Machine-learning estimates, not calculations

{"compound": "hexagonal Zr₃Al₃C₅(0001)/hexagonal AuSn(101̄0) stack", "method": "estimated r2SCAN+rVV10", "work of separation [J/m²]": 2.05}
{"compound": "Ni(001) on MgB₂(101̄1) (aluminium diboride structure)", "method": "estimated r2SCAN+rVV10", "remark": "this method has passed no lab check, and failed one on pairs that react", "work of separation [J/m²]": 4.25}
{"compound": "hexagonal TiSe(101̄0)/FeB-type TiB(001) stack", "method": "estimated r2SCAN+rVV10", "work of separation [J/m²]": 2.65}
{"compound": "orthorhombic Ru₅Si₃(010)/tetragonal Nb₃B₂(100) stack", "method": "estimated r2SCAN+rVV10", "work of separation [J/m²]": 4.72}
{"compound": "R-3m B(01-12) on Pnna GeAsSe(001)", "method": "estimated r2SCAN+rVV10", "work of separation [J/m²]": 1.95}
{"compound": "CsCl-type TiTc(100)/antifluorite Rh₂P(100) stack", "method": "estimated r2SCAN+rVV10", "work of separation [J/m²]": 4.9}
{"compound": "tetragonal Pd₄Se(100)/hexagonal Cr₂AlC(0001) stack", "method": "estimated r2SCAN+rVV10", "work of separation [J/m²]": 5.16}
{"compound": "monoclinic Hf₂Te(100)/pyrochlore Lu₂Sn₂O₇(110) stack", "method": "estimated r2SCAN+rVV10", "remark": "this method failed a lab check: work of separation", "work of separation [J/m²]": 2.72}
{"compound": "full-Heusler Co₂FeAl(111)/tetragonal BaS₃(100) stack", "method": "estimated r2SCAN+rVV10", "remark": "this method failed a lab check: work of separation", "work of separation [J/m²]": 2.92}
{"compound": "tetragonal TaRu(110)/orthorhombic BaCO₃(100) stack", "method": "estimated r2SCAN+rVV10", "remark": "this method failed a lab check: work of separation", "work of separation [J/m²]": 1.01}
{"compound": "tetragonal VNi₃(001)/tetragonal Nb₄N₅(001) stack", "method": "estimated r2SCAN+rVV10", "work of separation [J/m²]": 3.18}
{"compound": "tetragonal Ba₂ZnN₂(001)/high-temperature BaGeO₃(001) stack", "method": "estimated r2SCAN+rVV10", "work of separation [J/m²]": 0.65}
{"compound": "orthorhombic Pt₂Ge₃(001)/cubic RbAu(110) stack", "method": "estimated r2SCAN+rVV10", "remark": "this method failed a lab check: work of separation", "work of separation [J/m²]": 1.09}
{"compound": "W(110) on ThO₂(110) (fluorite structure)", "method": "estimated r2SCAN+rVV10", "remark": "this method failed a lab check: a work of adhesion's change between two substrates", "work of separation [J/m²]": 1.51}
{"compound": "tetragonal BiOBr(001)/antifluorite Na₂O(110) stack", "method": "estimated r2SCAN+rVV10", "work of separation [J/m²]": 0.34}
{"compound": "Pm-3m NiAl(111) on I4/mmm Rb2HgO2(001)", "method": "estimated r2SCAN+rVV10", "remark": "this method failed a lab check: work of separation", "work of separation [J/m²]": 0.37}